These calculated values have been blurred a little, so none is exact.

The table lists the approximate r²SCAN+rVV10 with HSE06 band edges p-type barrier height for LaCu$_2$ (0001)/ferroelectric orthorhombic HfO$_2$ (100) (remark: this method failed a lab check: a barrier's change between two metals on one substrate) as 4.65 eV.
For reference, the approximate r²SCAN with HSE06 band edges p-type barrier height for largely disordered Cd on amorphous Al2O3 with 4.5 O/nm² between them (remark: a learned potential made the glass; doubtful) is about 3.30 eV.
The approximate r²SCAN with HSE06 band edges value of the p-type barrier height for the GaN (0001)–ScFe$_2$ interface (remark: this method failed its lab check) is about 2.19 eV.
If approximate r²SCAN+rVV10 with HSE06 band edges is used for BiTi$_8$O$_7$ (010)/MgMoN$_2$ (0001) (remark: this method failed a lab check: a barrier's change between two metals on one substrate), the resulting p-type barrier height is about -0.44 eV.
The entry for the AlN (10$\bar{1}$0)–GdSi$_2$ interface (remark: this method failed its lab check; 4f levels left out) records the approximate r²SCAN with HSE06 band edges p-type barrier height as 3.66 eV.
[approximate r²SCAN with HSE06 band edges] The p-type barrier height for the Si (100)–Cr$_3$Si interface, with Zn segregation (remark: this method failed its lab check) is about 0.83 eV.
Based on approximate r²SCAN+rVV10 with HSE06 band edges, the p-type barrier height for MgPd (110)/Bi$_2$SiO$_5$ (110) (remark: this method failed a lab check: a barrier's change between two metals on one substrate) is estimated at 3.78 eV.
With approximate r²SCAN with HSE06 band edges, the p-type barrier height for Zn on ZnSe(001) (remark: this method failed a lab check: a barrier's change between two contacts on one III–V crystal; this method failed a lab check: a barrier's change between two nitrides or other such compounds on Si or Ge) is about 1.47 eV.
For the p-type barrier height of crystalline Ta$_3$Pd on top of amorphous ZrO$_2$ (remark: a learned potential made the glass; doubtful), approximate r²SCAN with HSE06 band edges yields 3.2 eV.
The approximate r²SCAN with HSE06 band edges result for the p-type barrier height of the Ge (100)–CaBi$_2$ interface (remark: this method failed its lab check) is about 0.53 eV.
Approximate r²SCAN with HSE06 band edges predicts the p-type barrier height for the InAlAs$_2$ (001)–Ta$_2$C interface (remark: this method failed its lab check) to be about 1.4 eV.
Note on the 4H-SiC (0001)–TaSn$_2$ interface (remark: this method failed its lab check): p-type barrier height with approximate r²SCAN with HSE06 band edges is 2.0 eV.
Approximate r²SCAN with HSE06 band edges p-type barrier height for MoN on Si(111) (remark: this method failed its lab check): 1.6 eV.
